Estimates, from a fitted model

Al<sub>2</sub>O<sub>11</sub>Ti<sub>4</sub> is characterized by a room-temperature ML-estimated highest optical phonon frequency of 728 cm⁻¹.

yeah double perovskite Ca<sub>2</sub>NbGaO<sub>6</sub> has an ML-estimated highest Γ-point phonon frequency of 780 cm⁻¹

Working with AsCI? Remember its ML-estimated highest Raman-active frequency is 39.2 THz.